Estimates, from a fitted model

Columns: ML-estimated band gap [eV]; ML-estimated formation enthalpy [eV/atom]; ML-estimated average volume per atom [Å³]; ML-estimated melting point [K]; ML-estimated polycrystalline bulk modulus [GPa]
Cu$_{2}$MnO$_{2}$S$_{2}$Sr$_{2}$: 1.95 -1.80 15.89 1527 76
Gd$_{0.97}$Eu$_{0.03}$H$_{3}$O$_{3}$: 5.71 -2.09 8.97 961 71
Sr$_{0.25}$Ca$_{0.75}$F$_{2}$: 10.97 -4.24 14.14 1548 78
NP: 2.74 -0.02 13.00 907 59
Ba$_{2}$CaO$_{6}$S: 5.21 -2.81 14.04 1868 109
MnOCl: 2.06 -1.70 16.53 1033 32.3
HoLuO3: 5.91 -3.90 13.66 2584 161
AlInK$_{2}$Se$_{4}$: 2.83 -1.20 28.5 1108 22.3
BaLiO$_{4}$P: 7.37 -3.07 13.49 1539 67
KIO2: 2.56 -1.08 20.7 744 25.1
Cu$_{3}$NbS$_{2.14}$Se$_{1.86}$: 2.27 -0.65 21.2 1339 42.4
Pr3Sn6N11: 1.66 -0.55 13.89 1713 159
WSe$_{0.5}$S$_{1.5}$ (P6$_{3}$/mmc): 1.93 -0.84 18.31 1635 58
Li$_{4}$MgSe$_{3}$: 3.74 -1.45 19.82 1384 36.9
Ca$_{2}$Sb$_{2}$Zn: 0.71 -0.86 28.0 1354 43.0
Zn$_{3}$B$_{1.9}$Ge$_{0.1}$O$_{6}$: 2.91 -2.20 11.28 1379 98
CaGa$_{0.4}$B$_{3.6}$O$_{7}$: 7.64 -2.85 8.52 1394 164
KTlS2O8: 3.50 -1.53 13.95 848 29.0
Ti$_{0.99}$In$_{0.01}$O$_{2}$: 3.21 -3.26 10.69 2055 209
WSe$_{1.35}$Te$_{0.65}$ (P$\bar{6}$m2): 1.41 -0.46 22.1 1570 49.1
B$_{5}$CuO$_{9}$Rb: 3.09 -2.43 11.77 1169 47.4
Al$_{2}$BaSe$_{6}$Si: 3.19 -1.24 26.1 1291 35.8
TiMo3S8: 0.99 -1.02 17.82 1441 64
NaTi$_{0.9}$Sn$_{0.1}$AsS$_{5}$: 1.58 -0.86 22.4 840 26.2